These calculated values have been blurred a little, so none is exact

When an extra H atom between lattice sites next to the Ti-on-Hf substitution in monoclinic HfO2 (P21/c) is calculated with approximate HSE06, the binding energy of the +1 complex is 0.04 eV. When F on O's site next to a vacancy of La in hexagonal La2O3 (P-3m1) is calculated with approximate HSE06 (remark: the host may rearrange around F_O–v_La(+1); F_O–v_La can rearrange into a lower defect; the host may rearrange around v_La(0)), the reaction energy gain for F_O(+1) + v_La(0) → F_O–v_La(+1) is 0.39 eV. We ran approximate HSE06 on substitutional F on the C site in the first coordination shell of the As_Si substitutional defect in 4H-SiC and found that its fixed-charge binding energy for As_Si(+1) + F_C(-1) → As_Si–F_C(0) is 2.87 eV. When a nearest-neighbor pair of interstitial N and substitutional Sc on the Ga sublattice in wurtzite GaN is calculated with approximate HSE06, the charge-conserving binding energy for Sc_Ga(0) + N_i(-1) → Sc_Ga–N_i(-1) is 1.41 eV.